These calculated values have been blurred a little, so none is exact

At the approximate HSE06 level, the P-on-Si substitution and the Sn-on-Ge substitution on neighbouring sites in zinc-blende SiGe (an ordered alloy) (remark: P_Si–Sn_Ge(+1) can rearrange into a lower defect; P_Si(+1) can rearrange into a lower defect; Sn_Ge(0) can rearrange into a lower defect) shows a binding energy (positive if they attract) (P_Si(+1) + Sn_Ge(0) → P_Si–Sn_Ge(+1)) of 0.84 eV.
At the approximate HSE06 level, a complex of substitutional B on the Ge sublattice and Sn in place of one Ge atom in diamond-cubic Ge shows a binding energy with the Fermi level at the valence band's top of -0.17 eV.
At the approximate HSE06 level, a complex of N in place of one O atom and Si at a Sc site in cubic Sc2O3 (Ia-3) shows a fixed-charge binding energy (q = +3) of 0.94 eV.
At the approximate HSE06 level, the Mo vacancy next to a vacancy on the Mo site in bulk 2H-MoS2 (remark: v_Mo–v_Mo can rearrange into a lower defect) shows a binding energy in the neutral charge state of 2.64 eV.
According to approximate HSE06, the Sn-on-Ga substitution paired with the Ga-on-Zn substitution at nearest-neighbour distance in crystalline InGaZnO4, with Ga and Zn ordered in rows has a binding energy with the Fermi level at mid-gap of -0.56 eV.
At the approximate HSE06 level, the 1NN complex of the B monovacancy with an empty As lattice site in zinc-blende BAs (remark: v_As–v_B(-1) can rearrange into a lower defect; v_As–v_B can rearrange into a lower defect; v_As(0) can rearrange into a lower defect) shows an energy lowering upon pairing, v_As(0) + v_B(-1) → v_As–v_B(-1) of 2.71 eV.
According to approximate HSE06, a complex of a single F atom replacing O and one N atom in place of a host O atom at nearest-neighbour separation in anatase (TiO2) has a binding energy (positive if they attract) (between neutral defects) of 2.34 eV.
At the approximate HSE06 level, Sr substituting for La next to Sr replacing a La atom in hexagonal La2O3 shows a reaction energy gain for Sr_La(-1) + Sr_La(-1) → Sr_La–Sr_La(-2) of -0.23 eV.